Surrogate-model predictions

ML-HSE06 predicts that a Ga_Ge substitution next to a Mn_Ge substitution in α-Ge has a charge-conserving binding energy for Ga_Ge(-1) + Mn_Ge(0) → Ga_Ge–Mn_Ge(-1) of 0.16 eV.

ML-estimated HSE06 gives a Se_O substitution paired with Zn at a La site in hexagonal La2O3 a binding energy (positive if they attract) (Se_O(+2) + Zn_La(-1) → Se_O–Zn_La(+1)) of 1.69 eV.

ML-predicted HSE06 gives La on Ga's site next to interstitial Be in wurtzite GaN [P63mc] a binding energy when E_F lies at mid-gap of 0.41 eV.

surrogate HSE06 gives a complex of barium at a molybdenum site and phosphorus substituting for sulfur in 2H-MoS2 a binding energy of the +1 complex of 1.31 eV.